Estimates for ideal, clean interfaces

{"compound": "Pt3Sn (111)/B-terminated rhombohedral MoB2-type molybdenum diboride (0001) interface", "method": "ML-estimated r2SCAN+rVV10", "remark": "this method has passed no lab check, and failed one on pairs that react", "ideal work of separation [J m⁻²]": 2.65}
{"compound": "tetragonal tantalum phosphide (103) on A15 Nb3Au (110)", "method": "ML-estimated r2SCAN+rVV10", "ideal work of separation [J m⁻²]": 4.07}
{"compound": "R-3m B13C2(01-12) on Fm-3m Au(111)", "method": "ML-estimated r2SCAN+rVV10", "ideal work of separation [J m⁻²]": 2.78}
{"compound": "I4/mmm MoSi2(110) on Pnma LaYO3(110)", "method": "ML-estimated r2SCAN+rVV10", "remark": "this method failed a lab check: work of separation", "ideal work of separation [J m⁻²]": 1.38}